Estimated by a model fitted to DFT

ML-predicted r2SCAN predicts that diffusion of Se-site Te via Se vacancies in zinc monoselenide (ZnSe) (charge state 0) has a migration barrier of 2.42 eV.
ML-r2SCAN predicts that Br interstitial migration in cadmium(II) telluride (CdTe) (charge state +1) has a migration barrier of 0.6 eV.
estimated r2SCAN predicts that vanadium interstitial migration in β-gallia in C2/m, #12 (charge state +5) has a migration barrier of 1.04 eV.
ML-estimated HSE06 gives Ag interstitial migration in θ-aluminium oxide in C2/m, #12 (charge state 0) a migration barrier of 0.19 eV.
ML-r2SCAN gives P migration by the interstitial mechanism in BeO in P63mc (wurtzite, charge -1) a migration barrier of 1.5 eV.
estimated HSE06 gives diffusion of O-site P via O vacancies in zinc monoxide (ZnO) (charge state +1) a migration barrier of 1.84 eV.
surrogate r2SCAN predicts that diffusion of Mg-site B via Mg vacancies in magnesium monoxide (MgO) (charge state -1) has a migration barrier of 2.14 eV.
ML-r2SCAN predicts that diffusion of Si-site Mg via Si vacancies in 4H-carborundum in P6₃mc, #186 (charge state -4) has a migration barrier of 3.68 eV.
surrogate r2SCAN predicts that diffusion of Sn-site Fe via Sn vacancies in rutile tin(IV) oxide in P4₂/mnm, #136 (charge state -5) has a migration barrier of 1.94 eV.
ML-predicted r2SCAN gives P interstitial migration in gallium mononitride (GaN) (charge state +5) a migration barrier of 2.42 eV.
ML-HSE06 predicts that Pd migration by the interstitial mechanism in ZnS in F-43m (zinc-blende, charge +2) has a migration barrier of 0.8 eV.
ML-estimated HSE06 gives Se migration by the vacancy mechanism in HfO2 in P21/c (monoclinic, on O's site, paired with a vacancy of O, charge 0) a migration barrier of 3.22 eV.
estimated HSE06 predicts that Hf interstitial migration in bixbyite yttrium(III) oxide in Ia-3, #206 (charge state +2) has a migration barrier of 2.15 eV.
estimated r2SCAN gives Ti interstitial migration in gallium(III) antimonide (GaSb) (charge state +4) a migration barrier of 1.53 eV.
ML-HSE06 gives Sb interstitial migration in aluminium arsenide (AlAs) (charge state 0) a migration barrier of 0.94 eV.
ML-predicted r2SCAN predicts that Cu migration by the interstitial mechanism in La2O3 in P-3m1 (hexagonal, charge -1) has a migration barrier of 0.79 eV.